According to ML-DFT-HSE06, Mo₂VTe₂S₄ (space group P3m1) has an estimated Eg of 0.00 eV. According to ML-DFT-r2SCAN, the (1 1 0) surface plane of Ca-La-Au compound Ca₅LaAu₆ (space group Cmmm) has a work function Φ of 2.89 eV.